Ag$_3$Sr$_7$N$_2$ (space group Cmmm, no. 65) was studied in ML-DFT (r2SCAN), where its real part of the dielectric function at 633 nm equals 3.1.
Within ML-DFT (r2SCAN), Zn$_5$Ir$_6$Ge (space group Cmmm, no. 65) is found to have an elastic stiffness C33 of 340 GPa.